The following values are all machine-learning estimates of the named functional's results, rather than calculations or measurements. Some random noise has been added.

The surrogate r2SCAN+rVV10 work of separation for ZnAl2O4(001) coated with Sn(100), with boron at a coverage of 0.86 ML at the boundary (remark: this method failed a lab check: a work of adhesion's change between two substrates) is about 1.16 J/m^2.
The short answer is that the surrogate r2SCAN+rVV10 separation energy per unit area (after relaxation, impurity kept on the side that minimizes the energy) for Be(0001) on MgF2(101) with 1/2 ML of chromium between them (remark: this method failed a lab check: a work of adhesion's change between two substrates) is 0.73 J/m^2.
In the surrogate r2SCAN+rVV10 description of Sn(100) on Li2O(111) with a sheet density of 9.4e14 hydrogen atoms per cm² trapped beneath the film (remark: this method failed a lab check: a work of adhesion's change between two substrates), the separation energy per unit area (after relaxation, impurity kept on the side that minimizes the energy) is about 0.1 J/m^2.
For an overlayer of AgMg(110) on Si-terminated Ti3SiC2(0001) with nitrogen at a dose of 1.3e15 cm^-2 at the buried interface (remark: this method has passed no lab check, and failed one on pairs that react), the impurity-modified work of separation expected from surrogate r2SCAN+rVV10 is 1.3 J/m^2.
Note that the surrogate r2SCAN+rVV10 relaxed adhesion energy (work per area to split the interface, minimized over which surface keeps the impurity) for CoSi(110) covered first with nitrogen at 8.6 atoms per nm² and then with Sn(100) (remark: this method has passed no lab check, and failed one on pairs that react) is 1.7 J/m^2.
The table lists the surrogate r2SCAN impurity-modified work of separation for the Al(001)/MgO(001) stack with sulfur impurities at 1.4e15 cm⁻² between the layers (remark: not checked against measurements) as 0.50 J/m^2.
Method: surrogate r2SCAN+rVV10; property: interfacial work of separation (both surfaces relaxed, impurity retained by the one that binds it more strongly); structure: NiAl(110) on rock salt-type TaN(110) with 2.4e14 carbon atoms per square centimetre between them (remark: this method has passed no lab check, and failed one on pairs that react); value: 3.5 J/m^2.
The predicted impurity-modified work of separation for the Ag(001)/WSi2(001) boundary decorated with boron at an areal density of 10.8 nm^-2 (remark: this method has passed no lab check, and failed one on pairs that react), using surrogate r2SCAN+rVV10, is 1.7 J/m^2.
Evaluating the interfacial work of separation for the Ca(111)/Al-terminated Ti2AlC(0001) interface with boron at a coverage of 1 ML (remark: this method has passed no lab check, and failed one on pairs that react) with surrogate r2SCAN+rVV10 gives about 1.4 J/m^2.
With exchange and correlation described by surrogate r2SCAN, the relaxed interfacial work of separation for an overlayer of In(101) on Ta-terminated Ta2N(0001) with 5.0e14 oxygen atoms per square centimetre at the buried interface (remark: not checked against measurements) is about 1.3 J/m^2.
With exchange and correlation described by surrogate r2SCAN, the relaxed separation work for the Ru(0001)/MgGa2O4(001) interface with carbon at a dose of 2.9e14 cm^-2 (remark: not checked against measurements) is 0.62 J/m^2.
Note that the surrogate r2SCAN+rVV10 interfacial work of separation (both surfaces relaxed, impurity retained by the one that binds it more strongly) for C54-type TiSi2(001) covered first with nitrogen at an areal density of 3.4 nm^-2 and then with Pt(001) (remark: this method has passed no lab check, and failed one on pairs that react) is 4.6 J/m^2.
Surrogate r2SCAN predicts the relaxed interfacial work of separation for Sb(0001) deposited over an amount of oxygen equivalent to 1.56 ML on TaN-terminated ε-TaN-type TaN(11-21) (remark: not checked against measurements) to be 0.1 J/m^2.
[surrogate r2SCAN] The relaxed work of separation for an interface holding a sheet density of 1.3e15 boron atoms per cm² between Au(001) and PtCoO2(01-12) (remark: not checked against measurements) is 1.2 J/m^2.
For reference, the surrogate r2SCAN+rVV10 work of adhesion (energy per area to part the interface into relaxed surfaces, leaving the impurity where the energy is lower) for Nb(110) deposited over sulfur at 1.11 monolayer coverage on Ti-terminated Ti5Si3(0001) (remark: this method has passed no lab check, and failed one on pairs that react) is 3.30 J/m^2.
For Ru(0001) in contact with LiTaO3(10-10) across an interface containing 11.4 atoms/nm² of carbon (remark: this method failed a lab check: a work of adhesion's change between two substrates), the surrogate r2SCAN+rVV10 relaxed work of separation is 1.4 J/m^2.
The entry for Ir(111) on CaWO4(001) with 9.8 chlorine atoms per square nanometre where the two meet (remark: this method failed a lab check: a work of adhesion's change between two substrates) records the surrogate r2SCAN+rVV10 work of separation after relaxation as 0.4 J/m^2.
